Estimates for ideal, clean interfaces

When Cmcm SnSe(010) on Pm-3m BaZrO3(100) is calculated with ML-estimated r2SCAN+rVV10, the work of separation W_sep is 0.88 J/m².

When the spinel MgIn2S4(100)/cubic BaO(100) interface is calculated with ML-estimated r2SCAN+rVV10, the work of separation W_sep is 0.64 J/m².